Neural-network predictions.

With ML-r2SCAN, we obtain for Hf3Si2 on BP(001) an interface energy of 1.21 J/m².